Neural-network predictions for known or invented materials.

ML-DFT (r2SCAN) gives AgB2S4O16 (space group #2) a bulk elastic modulus of 24.1 GPa.